Rough figures, taken from calculations and perturbed at random

Compound	Space group	System	Theory	Remark	Result
AlN (aluminium nitride)	-	pair made of a Ca dopant on an Al site and a C dopant on a N site	approximate hybrid DFT (HSE06)	C_N–Ca_Al(+4) may not be converged	(0/4+) charge transition level above the VBM 1.06 eV
monoclinic ZrO2	P21/c	Ga on Zr's site next to Nb on Zr's site	approximate hybrid DFT (HSE06)	the host may rearrange around Ga_Zr–Nb_Zr(+2); the host may rearrange around Ga_Zr(+1)	E_bind ((Ga(Zr)–Nb(Zr))[2+] formed from Ga(Zr)[1+] + Nb(Zr)[1+], positive if bound) 0.42 eV
diamond-cubic carbon	-	interstitial In (In(i)) diffusion, singly positive	approximate hybrid DFT (HSE06)	In r2SCAN a form with the displaced host atom further from the guest, or the host further rearranged, lies up to 0.6 eV below the lowest compact form; At the highest saddle the closed shell isn't the lowest electronic state; If the spin changes on the way, to 2 unpaired electrons, the barrier in r2SCAN could be as low as 4.68 eV; If the spin changes on the way, to 2 unpaired electrons, the barrier in HSE06 could be as low as 4.81 eV	migration barrier in all three dimensions 4.8 eV
GaN (gallium mononitride)	-	pair made of a Sc dopant on a Ga site and a Cd dopant on a Ga site	approximate hybrid DFT (HSE06)	-	E_bind (Fermi level at the valence band maximum, positive if bound) 0.08 eV
zincblende boron nitride	-	v(N)-mediated F(N) diffusion, triply positive	approximate DFT (r2SCAN)	The guest and the vacancy have formal charges of one sign, so they may repel, and be kept together only by the definition	migration barrier in all three dimensions 6.4 eV
molybdenite (moly disulfide)	P63/mmc, No. 194	pair made of a missing S atom and a P dopant on a S site	approximate hybrid DFT (HSE06)	P_S–v_S(-3) has its parts in two layers	E_bind ((P(S)–v(S))[3-] formed from P(S)[1-] + v(S)[2-], positive if bound) 0.05 eV
2H-tungsten(IV) sulfide	-	pair made of H at an interstitial site and an O dopant on a S site	approximate hybrid DFT (HSE06)	-	E_bind ((O(S)–H(i))[0] formed from O(S)[0] + H(i)[0], positive if bound) 0.82 eV
4H-SiC	P63mc	C on Si's site next to interstitial H	approximate hybrid DFT (HSE06)	-	acceptor ionization energy (1-/0) 2.26 eV
cuprite red copper oxide	-	interstitial Al (Al(i)) diffusion, triply positive	approximate DFT (r2SCAN)	r2SCAN's barrier changed by +0.39 eV from the smaller supercell to the larger, so it may not be converged in the cell's size; The lowest form's or the saddle's largest moves, in the smaller cell and then in HSE06, add up to over 0.8 Å, so HSE06's value is less sure	migration barrier in all three dimensions 0.63 eV
β-gallium sesquioxide	-	pair made of a Mg dopant on a Ga site and a Ge dopant on a Ga site	approximate hybrid DFT (HSE06)	-	E_bind ((Ge(Ga)–Mg(Ga))[0] formed from Ge(Ga)[1+] + Mg(Ga)[1-], positive if bound) 0.67 eV
bixbyite diindium trioxide	-	interstitial La (La(i)) diffusion, triply positive	approximate hybrid DFT (HSE06)	-	migration barrier in all three dimensions 2.23 eV
BAs	F-43m	Mo migration by the interstitial mechanism, zinc-blende, charge 0	approximate DFT (r2SCAN)	In r2SCAN the search met a form with two or more host atoms on other elements' sites, 2.7 eV under the path's top	migration barrier in all three dimensions 3.27 eV